Surrogate-model predictions

At the ML-predicted r²SCAN+rVV10 level, P-6m2 WC(10-10) on Fd-3m LaNi2(110) shows a work of separation of 4.03 J/m².
At the ML-predicted r²SCAN+rVV10 level, monoclinic TaAs<sub>2</sub>(20-1)/body-centered tetragonal In(001) shows a work of separation of 1.4 J/m².
According to ML-predicted r²SCAN+rVV10, cubic K<sub>2</sub>Se(111)/tetragonal AgGaSe<sub>2</sub>(101) has a work of separation of 0.31 J/m².
At the ML-predicted r²SCAN+rVV10 level, MAX-phase Ti<sub>2</sub>AlN(0001)/trigonal SrMg<sub>2</sub>N<sub>2</sub>(0001) (remark: this method failed a lab check: work of separation) shows a work of separation of 1.25 J/m².